# A fitted model's guesses (not first-principles results)

crystal; space group; theory; predicted Eg [eV]
HfTi3B2; P2_1/c, no. 14; ML-r²SCAN; 0.00
Nb2AuZn; P2_1/m, no. 11; ML-r²SCAN; 0.00
C12H19TeNiSi; P-1; ML-r2SCAN+rVV10; 1.29
MgNbPd6; P4/mmm; ML-GGA-PBEsol; 0.00